Estimates for ideal, clean interfaces

With ML-r2SCAN+rVV10, we obtain for an iridium (110) [Fm3̄m]/Na₂HgO₂ (110) [I4/mmm] junction (remark: this method failed a lab check: work of separation) a work of separation of 2.1 J/m².
With ML-r2SCAN+rVV10, we obtain for a lanthanum yttrium oxide (100) [Pnma]/thorium oxysulfide (001) [P4/nmm] junction a work of separation of 1.2 J/m².
With ML-r2SCAN+rVV10, we obtain for a Ru₂Si (001) [Pnma]/CaGa₄O₇ (110) [C2/c] junction (remark: this method failed a lab check: work of separation) a work of separation of 2 J/m².
With ML-r2SCAN+rVV10, we obtain for Pm-3m Cu3Au(111) on P312 SrGeTeO6(0001) (remark: this method failed a lab check: work of separation) a work of separation of 0.5 J/m².
Calculations on a platinum monogermanide (001) [Pnma]/LiGa (111) [Fd3̄m] junction with ML-r2SCAN+rVV10 yield a work of separation of 1.7 J/m².
With ML-r2SCAN+rVV10, we obtain for a cadmium diphosphide (100) [Pna2₁]/germanium difluoride (100) [P2₁2₁2₁] junction a work of separation of 0.4 J/m².
With ML-r2SCAN+rVV10, we obtain for Fm-3m Ni(111) on P42/nmc ZrO2(101) (remark: this method failed a lab check: work of separation) a work of separation of 1.5 J/m².
With ML-r2SCAN+rVV10, we obtain for a bismuth (0001) [R3̄m]/RbYS₂ (0001) [R3̄m] junction (remark: this method failed a lab check: work of separation) a work of separation of 0.2 J/m².
Calculations on Pm-3m TaIr3(100) on Pmmn Ag3Sn(001) with ML-r2SCAN+rVV10 yield a work of separation of 3.2 J/m².
Calculations on I4/mcm Ta2Si(101) on Fm-3m Co2FeAl(100) with ML-r2SCAN+rVV10 yield a work of separation of 4.5 J/m².
Calculations on a nickel germanide (101) [Pnma]/hafnium pentatelluride (010) [Cmcm] junction with ML-r2SCAN+rVV10 yield a work of separation of 1 J/m².
Calculations on Fm-3m Pd(100) on Cmcm NiB(111) with ML-r2SCAN+rVV10 yield a work of separation of 4 J/m².
Calculations on a titanium diselenide (0001) [P3̄m1]/6H silicon carbide (0001)A junction with ML-r2SCAN+rVV10 (remark: this method failed a lab check: work of separation) yield a work of separation of 1.1 J/m².
With ML-r2SCAN+rVV10, we obtain for a lead telluride (110) [Fm3̄m]/CsCuO (110) [Cmcm] junction a work of separation of 0.3 J/m².
With ML-r2SCAN+rVV10, we obtain for a CuZn (110) coating on molybdenum monocarbide (101̄0) (tungsten carbide type) (remark: this method has passed no lab check, and failed one on pairs that react) a work of separation of 3.2 J/m².
Calculations on P21/m ZrSe3(001) on R-3m NaLuS2(10-14) with ML-r2SCAN+rVV10 yield a work of separation of 0.4 J/m².
Calculations on an AuSn (101̄0) [P6₃/mmc]/Ta₂GaC (0001) [P6₃/mmc] junction with ML-r2SCAN+rVV10 yield a work of separation of 3.2 J/m².
With ML-r2SCAN+rVV10, we obtain for an osmium (101̄0) [P6₃/mmc]/hafnium oxide (111̄) [P2₁/c] junction (remark: this method failed a lab check: work of separation) a work of separation of 1.7 J/m².
With ML-r2SCAN+rVV10, we obtain for a cesium (100) [Im3̄m]/NaInS₂ (101̄4) [R3̄m] junction (remark: this method failed a lab check: work of separation) a work of separation of 0.6 J/m².
With ML-r2SCAN+rVV10, we obtain for a nickel monoaluminide (110) [Pm3̄m]/gallium germanium telluride (0001) [R3̄m] junction (remark: this method failed a lab check: work of separation) a work of separation of 0.4 J/m².
Calculations on Pb(111) on BaSO4(100) (baryte structure) with ML-r2SCAN+rVV10 (remark: this method failed a lab check: a work of adhesion's change between two substrates) yield a work of separation of 0.4 J/m².
Calculations on a Sc₅Si₃ (101̄0) [P6₃/mcm]/silicon nitride (101̄0) [P31c] junction with ML-r2SCAN+rVV10 (remark: this method failed a lab check: work of separation) yield a work of separation of 3.5 J/m².
Calculations on P-6m2 NbN(10-10) on I4/m Ga2Te5(101) with ML-r2SCAN+rVV10 (remark: this method failed a lab check: work of separation) yield a work of separation of 0.4 J/m².
Calculations on Fm-3m Au(100) on Im-3m Fe(100) with ML-r2SCAN+rVV10 yield a work of separation of 4 J/m².